Machine-learning estimates, not calculations

We ran ML-predicted r2SCAN+rVV10 on body-centered cubic molybdenum(100) covered by rhombohedral nickel carbide (10-14) and found that its work of separation (WoS) is 5.06 J/m^2.
We ran ML-predicted r2SCAN+rVV10 on chalcopyrite silver aluminum telluride (101) covered by half-Heusler yttrium platinum antimonide (100) and found that its work of separation (WoS) is 1.09 J/m^2.
We ran ML-predicted r2SCAN+rVV10 on cubic strontium selenide (100) covered by CsCl-type TiRe(110) (remark: this method failed a lab check: work of separation) and found that its work of separation (WoS) is 1.42 J/m^2.
We ran ML-predicted r2SCAN+rVV10 on orthorhombic platinum digermanide (010) covered by cubic Nb3Pt(100) and found that its work of separation (WoS) is 3.41 J/m^2.
When the Al3Sc(111)/TiO2-terminated cubic perovskite-type strontium titanate (001) interface is calculated with ML-predicted r2SCAN+rVV10 (remark: this method failed a lab check: a work of adhesion's change between two substrates), the interfacial cleavage energy is 1.49 J/m^2.
We ran ML-predicted r2SCAN+rVV10 on orthorhombic GaO2H(100) covered by cubic tantalum carbide (100) (remark: this method failed a lab check: work of separation) and found that its work of separation (WoS) is 0.6 J/m^2.
We ran ML-predicted r2SCAN+rVV10 on tetragonal magnesium fluoride (101) covered by rhombohedral KLaTe2(10-11) and found that its work of separation (WoS) is 0.38 J/m^2.
When P42/nmc Nb4O5(100) on F-43m YPtSb(110) is calculated with ML-predicted r2SCAN+rVV10 (remark: this method failed a lab check: work of separation), the work of separation (WoS) is 2.75 J/m^2.
We ran ML-predicted r2SCAN+rVV10 on hexagonal molybdenum diselenide (0001) covered by cubic indium arsenide (111)A and found that its work of separation (WoS) is 0.3 J/m^2.
We ran ML-predicted r2SCAN+rVV10 on Cmcm TiSi2(010) on Fd-3m MgCu2(100) and found that its work of separation (WoS) is 3.21 J/m^2.
When rhombohedral bismuth triiodide (0001) covered by orthorhombic LaAsTe(001) is calculated with ML-predicted r2SCAN+rVV10, the work of separation (WoS) is 0.35 J/m^2.
We ran ML-predicted r2SCAN+rVV10 on trigonal magnesium iodide (0001) covered by orthorhombic Y4C5(100) (remark: this method failed a lab check: work of separation) and found that its work of separation (WoS) is 0.39 J/m^2.
We ran ML-predicted r2SCAN+rVV10 on cubic YPd3(111) covered by trigonal titanium ditelluride (0001) and found that its work of separation (WoS) is 1.48 J/m^2.
When P63mc BeO(11-20) on P212121 BeO2H2(001) is calculated with ML-predicted r2SCAN+rVV10, the work of separation (WoS) is 1.7 J/m^2.
We ran ML-predicted r2SCAN+rVV10 on cubic LuRh2(111) covered by cubic YZn(111) and found that its work of separation (WoS) is 4.59 J/m^2.
We ran ML-predicted r2SCAN+rVV10 on D03 LaMg3(100) covered by orthorhombic IrGe(011) and found that its work of separation (WoS) is 2.94 J/m^2.
We ran ML-predicted r2SCAN+rVV10 on monoclinic SrBiO3(010) covered by orthorhombic thorium diselenide (101) and found that its work of separation (WoS) is 1.2 J/m^2.
When orthorhombic Y4C5(100) covered by orthorhombic scandium monogermanide (010) is calculated with ML-predicted r2SCAN+rVV10, the work of separation (WoS) is 1.34 J/m^2.
We ran ML-predicted r2SCAN+rVV10 on P42/nmc Nb4O5(201) on Pm-3m CoGa(111) and found that its work of separation (WoS) is 2.96 J/m^2.
We ran ML-predicted r2SCAN+rVV10 on orthorhombic Ta5B6(010) covered by tetragonal dimolybdenum boride (101) and found that its work of separation (WoS) is 5.93 J/m^2.
When I41/amd ScPO4(110) on Ibam SiSe2(100) is calculated with ML-predicted r2SCAN+rVV10, the work of separation (WoS) is 0.18 J/m^2.
When tetragonal tantalum dioxide (110) covered by cubic V3Ge(110) is calculated with ML-predicted r2SCAN+rVV10, the work of separation (WoS) is 3.28 J/m^2.
When Pnma PbCl2(001) on I4/mcm KInTe2(100) is calculated with ML-predicted r2SCAN+rVV10, the work of separation (WoS) is 0.4 J/m^2.
When monoclinic HgCdO2(11-1) covered by hexagonal niobium nitride (10-10) is calculated with ML-predicted r2SCAN+rVV10 (remark: this method failed a lab check: work of separation), the work of separation (WoS) is 1.03 J/m^2.
We ran ML-predicted r2SCAN+rVV10 on face-centered cubic palladium(100) covered by orthorhombic Cu3Sn(100) and found that its work of separation (WoS) is 3.42 J/m^2.
We ran ML-predicted r2SCAN+rVV10 on P63/mmc Ti3AlC2(0001) on Pnma Ir2Si(001) and found that its work of separation (WoS) is 5.31 J/m^2.
When monoclinic molybdenum dioxide (10-1) covered by hexagonal BaAg5(0001) is calculated with ML-predicted r2SCAN+rVV10, the work of separation (WoS) is 1.44 J/m^2.
We ran ML-predicted r2SCAN+rVV10 on Pd(001) on ScB2(10−11) (aluminium diboride structure) (remark: this method has passed no lab check, and failed one on pairs that react) and found that its interfacial cleavage energy is 3.93 J/m^2.
We ran ML-predicted r2SCAN+rVV10 on hexagonal thallium indium disulfide (0001) covered by 3C-Ag(100) (remark: this method failed a lab check: work of separation) and found that its work of separation (WoS) is 0.59 J/m^2.
When Fm-3m TbTe(100) on Pm-3n V3Sn(100) is calculated with ML-predicted r2SCAN+rVV10, the work of separation (WoS) is 1.64 J/m^2.
When hexagonal zirconium(10-11) covered by orthorhombic Hf3AlN(001) is calculated with ML-predicted r2SCAN+rVV10, the work of separation (WoS) is 4.12 J/m^2.
When hexagonal ZrNi3(10-11) covered by orthorhombic ruthenium diboride (110) is calculated with ML-predicted r2SCAN+rVV10, the work of separation (WoS) is 4.75 J/m^2.